Rough figures, taken from calculations and perturbed at random.

Q: What is the approximate DFT-r2SCAN unrelaxed work of adhesion for a film of crystalline TiZrC2 on amorphous HfSiO4, with 4.5 O/nm² at the interface (remark: a learned potential made the glass)? A: 2.22 J m-2.
If approximate r2SCAN+rVV10 is used for single-layer HfSe2 on a Ti(10-10) electrode (remark: the sheet didn't stay whole), the resulting rigid work of separation is about 2.53 J m-2.
Entry for crystalline NiW on amorphous HfO2 (remark: a learned potential made the glass): approximate DFT-r2SCAN unrelaxed work of adhesion = about 3.30 J m-2.
At the approximate DFT-r2SCAN level, the unrelaxed work of adhesion for crystalline MoWN2 on amorphous HfO2 with 2 O/nm² between them (remark: a learned potential made the glass) is 3.78 J m-2.
Within approximate DFT-r2SCAN, the unrelaxed work of adhesion for a film of largely disordered Ba3Pt on amorphous HfO2, with 2 O/nm² at the interface (remark: a learned potential made the glass) comes to 2.64 J m-2.
For the unrelaxed work of adhesion of a film of crystalline Zr3TaN4 on amorphous ZrO2, with 4.5 O/nm² at the interface (remark: a learned potential made the glass), approximate DFT-r2SCAN yields 4.71 J m-2.
Applied to crystalline ZrAlN2 on amorphous Al2O3 with 4.5 O/nm² between them (remark: a learned potential made the glass), approximate DFT-r2SCAN gives the unrelaxed work of adhesion as about 3.52 J m-2.
